A machine-learned model estimated all of the following values to approximate the stated functional; they are not calculations or measurements. Some random noise has been added.

For reference, the ML-DFT (r2SCAN) minimum segregation energy (interface minus semiconductor interior, at the most favourable site) for an interstitial N atom at the buried interface of ScPt3-covered Si(001) (remark: an idealized interface) is about -2.0 eV.
Property: relaxed work of separation (impurity left on the energetically preferred surface); system: TiN(001) on α-MoB-structured WB(112) with 0.44 ML of Mn trapped beneath the film (remark: this method has passed no lab check, and failed one on pairs that react); ML-r²SCAN+rVV10 value: 3.50 J m-2.
Result for Au(001) bonded to FeB-structured TiSi(110) with H at 11.7 atoms per nm² in between (remark: this method has passed no lab check, and failed one on pairs that react), ML-r²SCAN+rVV10 level, impurity-modified work of separation: 1.67 J m-2.
[ML-r²SCAN+rVV10] The interfacial work of separation for Sb(0001) on TiO2(110) (rutile type) with an amount of N equivalent to 0.83 ML between them (remark: this method failed a lab check: a work of adhesion's change between two substrates) is about 0.2 J m-2.
With the ML-hybrid DFT (HSE06) functional, the incremental binding energy (separate cluster and interstitial minus the combined complex, all neutral) for diamond-cubic Ge (Fd-3m) containing an interstitial Zn atom attached to a vacancy decorated with two B on adjacent substitutional sites works out to about 4.44 eV.
Turning to the Na–Sc complex (Na_Mo–Sc_Mo) in 2H-MoS2, the ML-hybrid DFT (HSE06) binding energy of the complex (positive if bound) for neutral defects amounts to 0.52 eV.
The ML-hybrid DFT (HSE06) result for the binding energy (positive if they attract) (between neutral defects) of the Pd–Cr complex (Pd_Ge–Cr_i) in zinc-blende Si0.5Ge0.5 (atomically ordered alloy) is 1.73 eV.
For a system consisting of N_Si-Be_Si in Si-I, the ML-hybrid DFT (HSE06) association energy (neutral defects, isolated defects minus complex) is 2.2 eV.
